# Machine-learning estimates for materials that may not exist

ML-r²SCAN run on orthorhombic SrYZn10 [Pmmm] finished: plasma frequency = 5.03 eV
ML-r2SCAN+rVV10 run on Sr8GaPb3SeN2 [I4/mmm] finished: plasma frequency = 2.07 eV
ML-r²SCAN run on Ta5Mn2Nb4Ga5 [Pmmn] finished: plasma frequency = 2.34 eV
ML-r2SCAN+rVV10, from the Fermi surface run on CuHf2S4 [Fd-3m] finished: mean plasma frequency = 3.38 eV
ML-r²SCAN run on monoclinic Mg2PdGa2 [C2/m] finished: plasma frequency = 6.00 eV
ML-r2SCAN, from the Fermi surface run on orthorhombic Y7GaBC [Pmmm] finished: mean plasma frequency = 1.67 eV
ML-r²SCAN run on Ni2AlAs [Imm2] finished: plasma frequency = 4.64 eV
ML-r²SCAN run on Ca4GaSn3 [Pmm2] finished: plasma frequency = 2.49 eV
ML-r²SCAN run on orthorhombic TiNi8Ga3 [Pmma] finished: plasma energy in r2SCAN = 2.56 eV
ML-r²SCAN run on RbCr6Se7 [R-3] finished: plasma frequency = 0.88 eV
ML-r2SCAN+rVV10 run on rhombohedral La8CSe4S3 [R-3m] finished: plasma frequency = 2.98 eV
ML-r²SCAN run on orthorhombic Ti2NiIrZn [Imm2] finished: plasma frequency = 3.42 eV
ML-r²SCAN run on orthorhombic Sr3Ir4Ge4 [Immm] finished: plasma frequency = 3.08 eV
ML-r²SCAN run on Mg2MnRh3 [Cmmm] finished: plasma frequency = 4.29 eV
ML-r2SCAN+rVV10 run on rhombohedral Ta2PTe2 [R-3m] finished: plasma frequency = 3.55 eV
ML-r²SCAN run on Sr2Cu2In3 [C2/m] finished: plasma frequency = 4.33 eV
ML-r²SCAN run on tetragonal V2FeMg9 [P4/mmm] finished: plasma frequency = 2.76 eV
ML-r²SCAN run on monoclinic Pd8Sb2S [C2/m] finished: plasma frequency = 3.75 eV
ML-r2SCAN+U run on tetragonal Ce2NaNbO6 [P4/mmm] finished: plasma frequency = 1.11 eV
ML-r²SCAN run on cubic Ba3Ni4Al4 [I-43m] finished: plasma frequency = 2.45 eV
ML-r²SCAN run on monoclinic Y5SeS5 [C2/m] finished: plasma frequency = 3.99 eV
ML-r²SCAN run on orthorhombic Y6ZnGa5Mo4W5 [Immm] finished: plasma frequency = 2.67 eV
ML-r2SCAN+rVV10 run on monoclinic CsLiZn12Al2 [Cm] finished: plasma frequency = 4.76 eV
ML-r²SCAN run on cubic Sr2CaReO6 [Fm-3m] finished: plasma frequency = 1.53 eV